Estimates for ideal, clean interfaces

ML-r2SCAN+rVV10 predicts that cubic ZrO2 (111) with a VP (10-10) overlayer (remark: this method failed a lab check: work of separation) has a work of separation per unit area of 0.78 J/m^2.

ML-r2SCAN+rVV10 predicts that cubic CdSe (100) with a Fe (100) overlayer (remark: this method failed a lab check: work of separation) has a work of separation per unit area of 1.63 J/m^2.

ML-r2SCAN+rVV10 predicts that rhombohedral Ga2O3 (0001) with an Ac (111) overlayer (remark: this method failed a lab check: work of separation) has a work of separation per unit area of 2.34 J/m^2.

ML-r2SCAN+rVV10 gives BaZnO2 (0001) with a TiAl (101) overlayer (remark: this method failed a lab check: work of separation) a work of separation per unit area of 2.39 J/m^2.

ML-r2SCAN+rVV10 predicts that PbTe (111) with a ZrNi3 (0001) overlayer (remark: this method failed a lab check: work of separation) has a work of separation per unit area of 1.9 J/m^2.

ML-r2SCAN+rVV10 gives KF (100) with a CoS2 (100) overlayer (remark: this method failed a lab check: work of separation) a work of separation per unit area of 0.3 J/m^2.

ML-r2SCAN+rVV10 predicts that Ir (001) on top of KBr (001) (rock salt structure) (remark: this method failed a lab check: a work of adhesion's change between two substrates) has an interface separation energy of 0.58 J/m^2.

ML-r2SCAN+rVV10 predicts that ZrSi2 (001) with a Pd3S (111) overlayer has a work of separation per unit area of 3.69 J/m^2.